| compound | theory | remark | predicted Tauc gap [eV] |
|---|---|---|---|
| amorphous P57Ti28Si15 oxide | ML-r²SCAN with HSE06's shift | a learned potential made the glass; this method failed a lab check | 4.27 |
| Ge0.16Te0.21Se0.63 glass | ML-r²SCAN with HSE06's shift | a learned potential made the glass; this method failed a lab check | 1.23 |
| La0.8Al0.09Zr0.06Hf0.05O1.555 glass | ML-r²SCAN with HSE06's shift | a learned potential made the glass; this method failed a lab check | 5.09 |
| Zn0.57Sr0.3Al0.13O1.065 glass | ML-r²SCAN with HSE06's shift | a learned potential made the glass; this method failed a lab check | 3.01 |
| amorphous Si48Al26Hf17Mo9 oxynitride with 12% N | ML-r²SCAN with HSE06's shift | a learned potential made the glass; this method failed a lab check | 4.37 |
| Ca0.44Hf0.29Sr0.18Zr0.09O1.38 glass | ML-r²SCAN with HSE06's shift | a learned potential made the glass; this method failed a lab check | 5.21 |
| Si0.52B0.27Y0.21O1.76 glass | ML-r²SCAN with HSE06's shift | a learned potential made the glass; this method failed a lab check | 6.71 |
| LaZrOxNy glass (La:Zr = 71:29, O:N = 55:45) | ML-r²SCAN with HSE06's shift | a learned potential made the glass; this method failed a lab check | 2.90 |
| Hf0.17Sc0.15As0.38Sb0.3 glass | ML-r²SCAN with HSE06's shift | a learned potential made the glass; this method failed a lab check | 1.47 |
| ScAlSiHfOxNy glass (Sc:Al:Si:Hf = 51:29:16:4, O:N = 64:36) | ML-r²SCAN with HSE06's shift | a learned potential made the glass; this method failed a lab check | 4.11 |
| amorphous Zr44La21Hf19Si16 oxynitride with 50% N | ML-r²SCAN with HSE06's shift | a learned potential made the glass; this method failed a lab check | 3.27 |
| Ti0.55Sn0.41W0.04O2.04 glass | ML-r²SCAN with HSE06's shift | a learned potential made the glass; this method failed a lab check | 3.82 |
| Ta0.56Pb0.37Si0.07O1.91 glass | ML-r²SCAN with HSE06's shift | a learned potential made the glass; this method failed a lab check | 4.20 |
| Si0.87Ge0.08Ba0.05O1.95 glass | ML-r²SCAN with HSE06's shift | a learned potential made the glass; this method failed a lab check | 6.34 |
| amorphous Si48N29Ba23 oxide | ML-r²SCAN with HSE06's shift | a learned potential made the glass; this method failed a lab check | 4.91 |
| W0.48Si0.25S0.27 glass | ML-r²SCAN with HSE06's shift | a learned potential made the glass; this method failed a lab check | 2.37 |
| Na0.92Zr0.08O0.62 glass | ML-r²SCAN with HSE06's shift | a learned potential made the glass; this method failed a lab check | 3.17 |
| Hf0.53B0.2Ga0.19Sr0.08O1.725 glass | ML-r²SCAN with HSE06's shift | a learned potential made the glass; this method failed a lab check | 5.52 |
| Y0.65Al0.35O1.5 glass | ML-r²SCAN with HSE06's shift | a learned potential made the glass; this method failed a lab check | 5.50 |
| amorphous Se39S42In19 | ML-r²SCAN with HSE06's shift | a learned potential made the glass; this method failed a lab check | 1.44 |
| AlSiHfOxNy glass (Al:Si:Hf = 79:13:8, O:N = 32:68) | ML-r²SCAN with HSE06's shift | a learned potential made the glass; this method failed a lab check | 4.10 |
| Si0.52Zn0.37Sr0.11O1.52 glass | ML-r²SCAN with HSE06's shift | a learned potential made the glass; this method failed a lab check | 4.51 |
| amorphous Ga76Hf24 oxynitride with 48% N | ML-r²SCAN with HSE06's shift | a learned potential made the glass; this method failed a lab check | 3.08 |
| amorphous As14S86 | ML-r²SCAN with HSE06's shift | a learned potential made the glass; this method failed a lab check | 2.34 |
| amorphous Hf48W19Cu19Ge14 oxide | ML-r²SCAN with HSE06's shift | a learned potential made the glass; this method failed a lab check | 4.10 |
| amorphous Hf37La32Nb17Sc14 oxide | ML-r²SCAN with HSE06's shift | a learned potential made the glass; this method failed a lab check | 4.67 |
| Ti0.84Y0.16O1.92 glass | ML-r²SCAN with HSE06's shift | a learned potential made the glass; this method failed a lab check | 4.10 |
| Ti0.12Sb0.12Se0.76 glass | ML-r²SCAN with HSE06's shift | a learned potential made the glass; this method failed a lab check | 1.32 |
| amorphous Si95Ca5 oxynitride with 12% N | ML-r²SCAN with HSE06's shift | a learned potential made the glass; this method failed a lab check | 6.25 |
| Si0.73Hf0.27O2 glass | ML-r²SCAN with HSE06's shift | a learned potential made the glass; this method failed a lab check | 6.31 |
| AlSiOxNy glass (Al:Si = 91:9, O:N = 95:5) | ML-r²SCAN with HSE06's shift | a learned potential made the glass; this method failed a lab check | 5.45 |
| In0.17Te0.62S0.21 glass | ML-r²SCAN with HSE06's shift | a learned potential made the glass; this method failed a lab check | 0.67 |